ML estimates for known or invented materials (not first-principles results).

According to ML-r²SCAN, the AlLu/amorphous HfO₂ interface (remark: a learned potential made the glass; this method failed a lab check) has an effective work function (EWF) of 3.3 eV. At the ML-HSE06 level, Li2ScMgSnAs [R3m] shows an estimated band gap of 0.3 eV. According to ML-r2SCAN with HSE06's shift, amorphous Hf63Lu26Ti11 oxynitride with 11% N (remark: a learned potential made the glass; this method failed a lab check) has an estimated optical gap E_opt from Tauc extrapolation of 3.8 eV. According to ML-r2SCAN with HSE06 band edges, F(O) in sodalite-type C4A3 (in the growth regime where the defect forms most readily) (remark: further charges may be stable) has a formation energy (E_F = E_g/2) of -0.9 eV. At the ML-r²SCAN level, a dilute Sn impurity in Au (gold) [P6₃/mmc] shows an E_sol relative to the pure solute element of 0.1 eV. According to ML-r²SCAN, IrSi3P2 [P1] has a directionally averaged lattice thermal conductivity κ_l at room temperature for a monoisotopic composition (Peierls–Boltzmann equation, r2SCAN) of 27 W/mK. According to ML-B3LYP, Au31InS16 [R-3m] has an estimated band gap of 2.8 eV. At the ML model of a dielectric-dependent hybrid + spin-orbit coupling level, the KTa₀.₅Nb₀.₅O₃–KNbO₃ heterointerface, (001) orientation, at the in-plane lattice constant of PrScO₃ (remark: this method failed a lab check) shows an E_c(KNbO₃) - E_c(KTa₀.₅Nb₀.₅O₃) of -0.3 eV. At the ML-r2SCAN+rVV10 with HSE06 band edges level, Al(001)/ZrSiO₄(100) shows an n-type SBH of 1.5 eV. According to ML-r2SCAN+rVV10 with HSE06 band edges, monolayer ZrNCl on AuIn2(111) (remark: this method failed a lab check) has an n-type SBH of 0.2 eV. At the ML-r2SCAN+rVV10 level, the hexagonal SrAg₅(101̄0)/monoclinic TaAs₂(201̄) interface (remark: this method failed a lab check) shows a work of separation W_sep of 1.8 J/m^2. According to ML-r2SCAN+rVV10 with HSE06 band edges, cubic Ge(110) with a 2H delafossite AgAlO₂(112̄0) overlayer has an E_v(AgAlO₂) - E_v(Ge) of -2.3 eV.